Estimates from a network trained on simulations for known or invented materials (not first-principles results)

SrTiN₂ [No. 129] / ML-r²SCAN / effective mass of electrons 0.38 m_0
Na₂PdH₆ [No. 225] / ML-r²SCAN / effective mass of electrons 0.46 m_0
LiUI4Cl2 [C2] / ML-r2SCAN+rVV10 / effective mass of electrons 11.6 m_0
Ag₂YScS₄ [No. 35] / ML-r²SCAN / effective mass of electrons 0.96 m_0
AcBS₃ [No. 33] / ML-r²SCAN / effective mass of electrons 2.53 m_0
C10H18Co2O2 [C2/c] / ML-r2SCAN+rVV10 / effective mass of electrons 7.1 m_0
Tl₃OI [No. 194] / ML-r2SCAN+rVV10 / effective mass of electrons 0.28 m_0
Ca3Zn3Si4O12 [P212121] / ML-r²SCAN / effective mass of electrons 1.20 m_0
Pb₃Zr₂TiO₉ [No. 156] / ML-r²SCAN / effective mass of electrons 2.35 m_0
Ca₈Ti₈Te₇SeO₄₈ [No. 149] / ML-r²SCAN / effective mass of electrons 2.06 m_0
KCuHfSeS₂ [No. 63] / ML-r²SCAN / effective mass of electrons 0.78 m_0
NiSiO3 [R-3] / ML-r2SCAN+U / effective mass of electrons 13.9 m_0
Hg₂H₈N₂O₃ [No. 33] / ML-r2SCAN+rVV10 / effective mass of electrons 0.57 m_0
BiLuO₃ [No. 12] / ML-r2SCAN+U / effective mass of electrons 0.66 m_0
TlCrMo₂O₈ [No. 62] / ML-r2SCAN+U / effective mass of electrons 6.1 m_0
AgScS₂ [No. 122] / ML-r²SCAN / effective mass of electrons 1.17 m_0
AgInSe₂ [No. 122] / ML-HSE06 with spin-orbit coupling where it matters, over all directions / effective mass of electrons 0.084 m_0
Zr₂Pd₂InSb [No. 122] / ML-r²SCAN / effective mass of electrons 0.66 m_0
NaCaP [No. 189] / ML-r2SCAN+rVV10 / effective mass of electrons 0.41 m_0
Cs₃HfIBr₆ [No. 127] / ML-r2SCAN+rVV10 / effective mass of electrons 2.50 m_0
C15H15InMoO3Ge [P-1] / ML-r2SCAN+rVV10 / effective mass of electrons 10.1 m_0
Ca₂ScF₇ [No. 14] / ML-r²SCAN / effective mass of electrons 21.1 m_0
Rb₂Zn₃CdGa₂F₁₆ [No. 119] / ML-r²SCAN / effective mass of electrons 0.53 m_0
CsKC₃N₂ [No. 1] / ML-r²SCAN / effective mass of electrons 1.55 m_0
Ba₅Ga₆O₁₄ [No. 36] / ML-r²SCAN / effective mass of electrons 0.40 m_0
La₂ZnRuO₆ [No. 148] / ML-r²SCAN / effective mass of electrons 3.2 m_0
Rb₂OsI₂Cl₄ [No. 139] / ML-r2SCAN+rVV10 / effective mass of electrons 7.6 m_0
SmOBr [No. 129] / ML-r²SCAN / effective mass of electrons 0.77 m_0
Cs₂UI₅Br [No. 8] / ML-r2SCAN+U+rVV10 / effective mass of electrons 13.6 m_0
LiLaCe2N4 [Cmcm] / ML-r²SCAN / effective mass of electrons 3.2 m_0
SrMgSbCl [R-3m] / ML-r2SCAN+rVV10 / effective mass of electrons 0.41 m_0
Fr₂AgGaF₆ [No. 225] / ML-r²SCAN / effective mass of electrons 0.42 m_0